# Learned estimates of DFT results for possibly hypothetical materials (not first-principles results)

- CaSi(AlO$_3$)$_2$ in R$\bar{3}$: ML-DFT (r2SCAN) total (electronic + ionic) dielectric constant 9.4
- monolayer SnSe2 on Sc(0001): ML-r2SCAN+rVV10 with HSE06 band edges (remark: this method failed a lab check) Φ$_{Bn}$ 0.41 eV